Learned estimates of DFT results for materials that may not exist (not simulated directly)

When amorphous Ti47Te8Se45 is calculated with ML-r²SCAN+rVV10 (remark: a learned potential made the glass), the formation energy is -0.93 eV per atom.

We ran ML-r²SCAN+rVV10 on amorphous Hf62Al21Ba17 oxynitride with 42% N (remark: a learned potential made the glass) and found that its formation energy is -2.67 eV per atom.

We ran ML-r²SCAN on amorphous Ca72Nb19Y9 (remark: a learned potential made the glass) and found that its formation energy is 0.19 eV per atom.

We ran ML-r²SCAN+rVV10 on a-Hf0.53Al0.34Ti0.13Ox (remark: a learned potential made the glass) and found that its formation energy is -3.53 eV per atom.